Surrogate-model predictions

polar orthorhombic hafnium(IV) oxide in Pca2<sub>1</sub>, Mn–Si defect pair (MnHf–SiHf) by ML-DFT-HSE06 => binding energy (positive if they attract) (Mn_Hf(-3) + Si_Hf(-1) → Mn_Hf–Si_Hf(-4)) 0.03 eV
4H-carborundum, In–C defect pair (In<sub>C</sub>–C<sub>i</sub>) by ML-estimated DFT-HSE06 => binding energy (positive if they attract) (In_C(0) + C_i(+1) → In_C–C_i(+1)) 2.18 eV
rutile tin(IV) oxide, interstitial Te (Te<sub>i</sub>) diffusion, q=+2 by ML-estimated DFT-HSE06 => migration barrier 1.08 eV
h-boron nitride in P6<sub>3</sub>/mmc, Al–Li defect pair (Al<sub>B</sub>–Li<sub>i</sub>) by ML-predicted DFT-HSE06 => binding energy (positive if they attract) (Al_B(0) + Li_i(-1) → Al_B–Li_i(-1)) 3.1 eV